ML-r2SCAN meta-GGA gives triclinic Rh₃Sn₃Na₂CsS₁₂ (P1̄) (300 K) an isotopically pure lattice thermal conductivity of 1.9 W m⁻¹ K⁻¹. ML-r²SCAN+rVV10 gives the tetragonal AgLiSe (113) surface (P4/mmm) an ionization potential (IP) of 4.7 eV. ML-r2SCAN meta-GGA gives the tetragonal Ga₂InLu₂ (101) surface (P4/mbm) a work function Φ of 3.9 eV. ML-r2SCAN meta-GGA gives tetragonal Pd₁₆In₈Mg₃Y₉ (I4/mmm) a formation energy per atom of -0.8 eV atom⁻¹. ML-r2SCAN meta-GGA gives monoclinic VYSr₂O₆ (C2/m) an ε_inf of 5.2. ML-r²SCAN+rVV10 gives triclinic C₉H₁₂IN (P1̄) a hole effective mass m_p* of 6 m_0. an ML model of a dielectric-dependent hybrid + spin-orbit coupling gives K0.5Na0.5TaO3/BaSnO3 on LaSc0.25In0.75O3(001) (remark: this method failed a lab check) a valence band offset ΔE_v (positive if lower in BaSnO₃) of 0.4 eV. ML-r²SCAN+rVV10 gives amorphous Si91H9 at 2.258 g/cm³ (remark: a learned potential made the glass) an elastic modulus (E) of 107 GPa. ML-r²SCAN+rVV10 gives the orthorhombic GaNi₂Pu (013) surface (Pmma) a work function Φ of 3.6 eV. ML-r2SCAN meta-GGA predicts that a dilute Sc solute in hexagonal Zr (P6₃/mmc) has an enthalpy of dissolution of the solute from its elemental form of 0.0 eV. ML-r2SCAN meta-GGA predicts that amorphous Ti₂₄Sb₉Ga₆Te₆₁ (remark: a learned potential made the glass) has a static dielectric constant ε_0 of 26. ML-r2SCAN meta-GGA gives Ca4Rh2Sn5 (C2/m) a G-modulus of 28 GPa.